{"compound": "MgCu2O4", "space_group": "I41/a", "system": "O migration by the vacancy mechanism, charge: -2, path: the easiest", "method": "ML-HSE06 on a learned potential's paths", "diffusion barrier [eV]": 1.10}
{"compound": "orthorhombic As7 O31 Pa7 W1", "space_group": "Pna21", "method": "ML-r2SCAN", "E_f [eV atom⁻¹]": -2.64}
{"compound": "niobium (110) coating on Al2SiO5 (001)", "method": "ML-r2SCAN+rVV10", "remark": "this method failed a lab check", "separation work [J/m²]": 1.52}
{"compound": "graphite/1L-MoS2 junction", "method": "ML-r2SCAN+rVV10", "unrelaxed W_sep [J/m²]": 0.34}
{"compound": "interface of GaAs0.5625P0.125Sb0.3125 with In0.1875Al0.8125As0.5Sb0.5 on a (001) InAs0.3125P0.6875 substrate", "method": "ML-HSE06 + SOC", "remark": "this method failed a lab check", "barrier height for holes going from GaAs0.5625P0.125Sb0.3125 to In0.1875Al0.8125As0.5Sb0.5 [eV]": 0.35}
{"compound": "amorphous Sn37Zn34In29 oxide", "method": "ML-r2SCAN+rVV10", "remark": "a learned potential made the glass", "elastic modulus [GPa]": 113}
{"compound": "interface of K0.5Na0.5TaO3 with BiSc0.25In0.75O3 on a (001) SrTiO3 substrate", "method": "an ML model of a dielectric-dependent hybrid + SOC", "remark": "this method failed a lab check", "barrier height for electrons going from K0.5Na0.5TaO3 to BiSc0.25In0.75O3 [eV]": 0.72}
{"compound": "rhombohedral cadmium phosphorus triselenide", "space_group": "R-3", "system": "bromine dopant on a selenium site (BrSe)", "method": "ML-r2SCAN+rVV10 with HSE06 band edges", "remark": "further charges may be stable", "charge-state transition level (0/+) referenced to the VBM [eV]": 1.22}
{"compound": "MgZnTeS", "space_group": "R3m", "system": "(11-20) surface, from the bulk band edges", "method": "ML-r2SCAN", "ionization potential (IP) [eV]": 5.37}
{"compound": "rhombohedral B6 Ba7 Ge1 O18", "space_group": "R-3", "method": "ML-r2SCAN", "remark": "without LO-TO splitting", "ω_max(Γ) [cm⁻¹]": 1323}
{"compound": "monoclinic Al21 In1 N24 Pb2", "space_group": "C2/c", "method": "ML-r2SCAN", "isotopically pure average lattice thermal conductivity at 300 K (r2SCAN, BTE) [W m⁻¹ K⁻¹]": 21.8}
{"compound": "non-crystalline Ge47Te38As15", "method": "ML-r2SCAN", "remark": "a learned potential made the glass", "ε_s": 27.6}
{"compound": "Ba3CaP5O17", "space_group": "Cc", "method": "ML-HSE06", "optical permittivity ε_opt": 3.01}
{"compound": "orthorhombic Ba2 Sc2 Se5", "space_group": "Cmcm", "method": "ML-r2SCAN", "E_f [eV atom⁻¹]": -2.14}
{"compound": "tetragonal Al1 In1 O4 Zn1", "space_group": "I-4", "method": "ML-r2SCAN", "E_f [eV atom⁻¹]": -2.22}
{"compound": "tetragonal Ag4 Hf1 S4", "space_group": "I-42m", "method": "ML-HSE06", "optical permittivity ε_opt": 5.56}